Surrogate-model predictions

* rhombohedral Pt3Te4(0001) deposited on monoclinic Ni3Sn4(20-1): ML-r2SCAN+rVV10 work of separation 1.06 J/m²
* Ta(110) on B-ended ZrB2(0001) (aluminium diboride structure): ML-r2SCAN+rVV10 (remark: this method has passed no lab check, and failed one on pairs that react) work of separation 7.47 J/m²
* cubic PtSn2(111) deposited on hexagonal CuS(0001): ML-r2SCAN+rVV10 work of separation 1.08 J/m²
* cubic Mo3Ge(100) deposited on tetragonal MoO2(001): ML-r2SCAN+rVV10 work of separation 3.31 J/m²
* orthorhombic TiSi(001) deposited on marcasite-type CuSe2(010): ML-r2SCAN+rVV10 work of separation 1.87 J/m²
* bcc V(110) deposited on FeB-type ZrGe(010): ML-r2SCAN+rVV10 work of separation 3.81 J/m²
* hexagonal NbAu2(11-20) deposited on hexagonal LaSeF(10-10): ML-r2SCAN+rVV10 (remark: this method failed a lab check: work of separation) work of separation 0.98 J/m²
* TiAl(101)/NaF(001): ML-r2SCAN+rVV10 (remark: this method failed a lab check: a work of adhesion's change between two substrates) work of separation 0.47 J/m²
* orthorhombic Co2Si(001) deposited on monoclinic ZrTe3(001): ML-r2SCAN+rVV10 work of separation 1.37 J/m²
* monoclinic AlNbO4(001) deposited on orthorhombic SrV2O6(100): ML-r2SCAN+rVV10 work of separation 0.5 J/m²
* cubic HfW2(100) deposited on α-Pa(101): ML-r2SCAN+rVV10 work of separation 4.7 J/m²
* fcc Pt(100) deposited on delafossite PtCoO2(0001): ML-r2SCAN+rVV10 work of separation 5.23 J/m²
* tetragonal Ga2Te5(100) deposited on rhombohedral NaYS2(0001): ML-r2SCAN+rVV10 work of separation 0.4 J/m²
* tetragonal MoSi2(110) deposited on tetragonal TiAl3(001): ML-r2SCAN+rVV10 work of separation 3.89 J/m²
* P41212 SiO2(001) on Pnma SrCaSn(100): ML-r2SCAN+rVV10 work of separation 2.48 J/m²
* Fd-3m Ti2C(110) on R-3m B6As(10-11): ML-r2SCAN+rVV10 (remark: this method failed a lab check: work of separation) work of separation 4.59 J/m²
* Au(111)/Ti-terminated CaTiO3(010): ML-r2SCAN+rVV10 (remark: this method failed a lab check: a work of adhesion's change between two substrates) work of separation 0.81 J/m²
* hexagonal Be(0001) deposited on orthorhombic InVO4(011): ML-r2SCAN+rVV10 (remark: this method failed a lab check: work of separation) work of separation 1.36 J/m²
* K(110) on MoN(10−11) (δ-MoN structure): ML-r2SCAN+rVV10 (remark: this method has passed no lab check, and failed one on pairs that react) work of separation 1.09 J/m²
* P21212 Pd7Se4(110) on P6/mmm ThNi2(10-11): ML-r2SCAN+rVV10 work of separation 3.24 J/m²
* delafossite PtCoO2(0001) deposited on tetragonal MnAl(201): ML-r2SCAN+rVV10 work of separation 5.8 J/m²
* I4/mmm Ba3In2O6(001) on P-62m CaAgAs(10-10): ML-r2SCAN+rVV10 work of separation 1.19 J/m²
* Fd-3m YRh2(111) on Pm-3m TiIr3(111): ML-r2SCAN+rVV10 work of separation 4.13 J/m²
* cubic SrPd2(110) deposited on tetragonal TiAl(101): ML-r2SCAN+rVV10 work of separation 2.92 J/m²